A fitted model's guesses for real and hypothetical materials (not simulated directly).

Task: estimate the ML-PBEsol+SOC result for tetragonal MnCoSiPd<sub>10</sub>Pb (space group #123).
Answer: electrical resistivity at 300 K 25 uOhm cm